Estimated by a model fitted to DFT

Formula & Functional & Work of separation [J/m²] \\
\hline
Pnma Sr2Si(010) on P63/mmc CaIn2P2(10-12) & ML-r²SCAN+rVV10 & 1.5 \\